Estimates, from a fitted model

For each compound: ML-estimated band gap energy [electronvolts]; ML-estimated compression modulus [GPa]
CsLaZn0.96Cd0.04Te3 | 2.02 17.8
Cl4I2K2Zr | 2.83 13.4
N2OZr2 | 2.89 209
BrCl3OPb3 | 3.32 28.9
BCsSSe | 3.16 12.4
AsMgOP | 1.43 59
Ca2NaNb3O10 | 3.66 115
Sc0.25Fe0.75CuCa0.01O2 | 1.79 146
C14F0.03H9.97 (space group P21, No. 4) | 3.30 8.4
CeNF | 2.24 129
La2InPtO6 | 2.14 175
TiCuO3 | 2.52 90
B4NdO12Sc3 (space group R32, No. 155) | 6.09 156
As2Ba2O5 | 3.61 45.6
Nb2S2.82Se0.18O14 | 3.43 30.7
ReO0.5Se1.5 (space group Pbcn, No. 60) | 0.86 83
Na6Rb2P3 (space group C2/c) | 1.14 23.2
Na2S0.3O0.7 | 2.53 39.7
MnP0.9Sb0.1Se3 | 2.18 33.5
O6RbScTe2 | 3.92 35.5
Ho2MgO4 | 5.77 140
Cu0.95BAg0.05S2 | 3.56 127
Tb0.99Yb0.01In3O6 | 3.30 168
Ba3O6RhSc | 2.47 117
La0.9702Nd0.0098FeO3 | 2.13 168
GeS4Ta (space group P-6m2, No. 187) | 1.36 37.0
K2OsBr5.5Cl0.5 (space group Fm-3m) | 1.68 15.1
Cd0.32Ca0.68O | 4.09 119
B4H2SSe | 3.57 21.9
NaNdO3 | 4.06 78
AsBrCu6Se5 | 1.17 58
AuB14Li | 1.61 173